Predictions of a model fitted to DFT for materials that may not exist (not first-principles results)

Q: What does ML-r2SCAN+U give for Sr₅NbO₆ (P-1, No. 2) (300 K)?
A: The lattice contribution to thermal conductivity in the isotopically pure limit is 5.3 W/(m·K).

Task: estimate the ML-r2SCAN result for LiAlSi₂N₄ (Pc, No. 7).
Answer: isotopically pure average lattice thermal conductivity at 300 K (r2SCAN, BTE) 95 W/(m·K)

Q: What does ML-r2SCAN+U+rVV10 give for Y2Cr2Te2Mo17O36 (C2/c) (at 300 K)?
A: The lattice contribution to thermal conductivity in the isotopically pure limit is 4.5 W/(m·K).

Q: What does ML-r2SCAN give for CaIn₂TiO₆ (P-42₁m, No. 113) (300 K)?
A: The lattice contribution to thermal conductivity in the isotopically pure limit is 5.2 W/(m·K).

Q: What does ML-r2SCAN give for LaRhTe (F-43m, No. 216) (300 K)?
A: The lattice contribution to thermal conductivity in the isotopically pure limit is 2.06 W/(m·K).

Q: What does ML-r2SCAN+U give for LiFeSe₂O₆ (C2/c, No. 15) (300 K)?
A: The lattice contribution to thermal conductivity in the isotopically pure limit is 3.4 W/(m·K).

Q: What does ML-r2SCAN+rVV10 give for cubic antiperovskite Sr₃AsN (300 K)?
A: The lattice contribution to thermal conductivity in the isotopically pure limit is 2.18 W/(m·K).

Q: What does ML-r2SCAN give for AlAsSe (P2₁3, No. 198) (300 K)?
A: The lattice contribution to thermal conductivity in the isotopically pure limit is 9.0 W/(m·K).

Q: What does ML-r2SCAN+rVV10 give for RbLiThSe₃ (Cmcm, No. 63)?
A: The isotopically pure average lattice thermal conductivity at 300 K (r2SCAN, BTE) is 1.67 W/(m·K).

Task: estimate the ML-r2SCAN result for Lu₃Ag₃Te₄S₁₀O₆ (C2/m, No. 12) (temperature: 300).
Answer: isotopically pure average lattice thermal conductivity at 300 K (r2SCAN, BTE) 0.89 W/(m·K)

Q: What does ML-r2SCAN give for Cu₃VSe₃S (R3m, No. 160) (300 K)?
A: The lattice contribution to thermal conductivity in the isotopically pure limit is 8.0 W/(m·K).

Task: estimate the ML-r2SCAN result for Cs₂Ta₄O₁₁ (P-42m, No. 111).
Answer: isotopically pure average lattice thermal conductivity at 300 K (r2SCAN, BTE) 1.85 W/(m·K)

Task: estimate the ML-r2SCAN result for Sr₃UGa₂SnO₁₀ (Cmm2, No. 35).
Answer: isotopically pure average lattice thermal conductivity at 300 K (r2SCAN, BTE) 2.19 W/(m·K)

Q: What does ML-r2SCAN give for CsTlZrF₆ (P312, No. 149) (300 K)?
A: The lattice contribution to thermal conductivity in the isotopically pure limit is 0.51 W/(m·K).

Q: What does ML-r2SCAN give for LiIn₅O₈ (F-43m, No. 216)?
A: The isotopically pure average lattice thermal conductivity at 300 K (r2SCAN, BTE) is 11.1 W/(m·K).

Q: What does ML-r2SCAN give for Y₂O₂S (yttrium oxysulphide) (Pm, No. 6) (300 K)?
A: The lattice contribution to thermal conductivity in the isotopically pure limit is 11.5 W/(m·K).

Task: estimate the ML-r2SCAN result for PbTi₃O₈ (I-42m, No. 121) (300 K).
Answer: lattice contribution to thermal conductivity in the isotopically pure limit 2.47 W/(m·K)

Task: estimate the ML-r2SCAN result for Gd₃Al₅O₁₂ (GdAG) (P-3m1, No. 164) (300 K).
Answer: lattice contribution to thermal conductivity in the isotopically pure limit 7.3 W/(m·K)

Q: What does ML-r2SCAN+U give for SrFe(SO₄)₂ (P-1, No. 2) (300 K)?
A: The lattice contribution to thermal conductivity in the isotopically pure limit is 1.63 W/(m·K).

Task: estimate the ML-r2SCAN+U result for monoclinic brownmillerite Ca₂Co₂O₅ (P2/c, No. 13) (300 K).
Answer: lattice contribution to thermal conductivity in the isotopically pure limit 2.92 W/(m·K)

Q: What does ML-r2SCAN give for CaTiAu₂Sn₂ (I-42d, No. 122)?
A: The isotopically pure average lattice thermal conductivity at 300 K (r2SCAN, BTE) is 4.6 W/(m·K).

Task: estimate the ML-r2SCAN result for zinc-blende yttrium mononitride.
Answer: isotopically pure average lattice thermal conductivity at 300 K (r2SCAN, BTE) 77 W/(m·K)

Task: estimate the ML-r2SCAN result for Ba₇Si₂Nb₄O₂₁ (R-3m, No. 166) (300 K).
Answer: lattice contribution to thermal conductivity in the isotopically pure limit 2.51 W/(m·K)

Q: What does ML-r2SCAN give for Sr₂InIO₆ (C2/m, No. 12) (300 K)?
A: The lattice contribution to thermal conductivity in the isotopically pure limit is 2.18 W/(m·K).